crystal, symmetry, system, method, surface energy σ [J m⁻²]
YBS3(010) slab, "Cc, #9", -, ML-r²SCAN+rVV10, 0.5
Sc3TiO6(11-20) slab, "R-3, #148", -, ML-DFT (r2SCAN), 1.5
Sr2Si, Pnma, (011) surface, ML-DFT (r2SCAN), 0.6
KAsO3, Pbcn, (211) surface, ML-DFT (r2SCAN), 0.3
LiAlGeTe4, I-4, (001) surface, ML-r²SCAN+rVV10, 0.5
La2Hf5Ta2Ti3P11, Amm2, (071) surface, ML-DFT (r2SCAN), 1.5
silicon(IV) oxide(103) slab, "I-42d, #122", -, ML-DFT (r2SCAN), 1.7
Nb6ZnBi(210) slab, "Pm-3, #200", -, ML-DFT (r2SCAN), 1.8
Y2MgAs3S4O9(01-14) slab, "P-3m1, #164", -, ML-r²SCAN+D4, 0.5
TaV5Cr6(131) slab, "Cmmm, #65", -, ML-DFT (r2SCAN), 2.5
FeNiMo2(113) slab, "P4/mmm, #123", -, ML-DFT (r2SCAN), 2.8
Sc4InPt3(112) slab, "P4/mmm, #123", -, ML-DFT (r2SCAN), 1.2
Zn2HfGe(100) slab, "I4/mmm, #139", -, ML-DFT (r2SCAN), 1.1
BaSnAs2(001) slab, "I4/mcm, #140", -, ML-DFT (r2SCAN), 0.5
PNbO5(100) slab, "Pnma, #62", -, ML-DFT (r2SCAN), 0.7
ScRh2In(211) slab, "Fm-3m, #225", -, ML-DFT (r2SCAN), 1.9